{"formula": "Co3NaO12Ta3", "sg": "P21, monoclinic", "xc": "ML-r2SCAN+U", "electron effective mass [electron masses]": 8.7}
{"formula": "C18H24N6NiO4", "sg": "C2, monoclinic", "xc": "ML-r2SCAN+rVV10", "electron effective mass [electron masses]": 13.8}
{"formula": "BiKO2", "sg": "C2/c, monoclinic", "xc": "ML-r2SCAN", "electron effective mass [electron masses]": 0.63}
{"formula": "CrO4W", "sg": "I41md, tetragonal", "xc": "ML-r2SCAN+U", "electron effective mass [electron masses]": 1.66}
{"formula": "BaLi2SiTe4", "sg": "I-42m, tetragonal", "xc": "ML-r2SCAN", "electron effective mass [electron masses]": 0.34}
{"formula": "AsBCa6Hf3O16", "sg": "Fm-3m, cubic", "xc": "ML-r2SCAN", "electron effective mass [electron masses]": 0.68}
{"formula": "Rb4OIBr", "sg": "Cmcm", "xc": "ML-r2SCAN+rVV10", "electron effective mass [electron masses]": 0.39}
{"formula": "AcCsGeS4", "sg": "P21/m, monoclinic", "xc": "ML-r2SCAN", "electron effective mass [electron masses]": 0.98}